Nb2Cu3 (C2/m) by ML-r²SCAN → volume-normalized absorption cross section of a small nanosphere in water (400–700 nm) 13.0 μm²/μm³
Mg2MnGaO6 (P21/c) by ML-r²SCAN → volume-normalized absorption cross section of a small nanosphere in water (400–700 nm) 3.91 μm²/μm³
Zr3Ni2IrAl3 (P-62m, No. 189) by ML-r²SCAN → volume-normalized absorption cross section of a small nanosphere in water (400–700 nm) 12.8 μm²/μm³
BaAu2Sn (Pmmn, No. 59) by ML-r²SCAN → volume-normalized absorption cross section of a small nanosphere in water (400–700 nm) 24.4 μm²/μm³
BaMn2In9 (P6/mmm, No. 191) by ML-r²SCAN → volume-normalized absorption cross section of a small nanosphere in water (400–700 nm) 12.5 μm²/μm³
LaTa2In (Fm-3m, No. 225) by ML-r²SCAN → volume-normalized absorption cross section of a small nanosphere in water (400–700 nm) 14.4 μm²/μm³
Sc3CuN (I4/mcm, No. 140) by ML-r²SCAN → volume-normalized absorption cross section of a small nanosphere in water (400–700 nm) 15.1 μm²/μm³
LaMgV (Cmcm, No. 63) by ML-r²SCAN → volume-normalized absorption cross section of a small nanosphere in water (400–700 nm) 16.2 μm²/μm³
Nb5S4 (I4/m, No. 87) by ML-r²SCAN → volume-normalized absorption cross section of a small nanosphere in water (400–700 nm) 14.8 μm²/μm³
Ca2Lu3B15Mo5 (R-3m) by ML-r²SCAN → volume-normalized absorption cross section of a small nanosphere in water (400–700 nm) 14.2 μm²/μm³
Y3InGe4Au7 (P63/mmc) by ML-r²SCAN → volume-normalized absorption cross section of a small nanosphere in water (400–700 nm) 15.9 μm²/μm³
SrAu6Sn (P4/mmm) by ML-r²SCAN → volume-normalized absorption cross section of a small nanosphere in water (400–700 nm) 25.5 μm²/μm³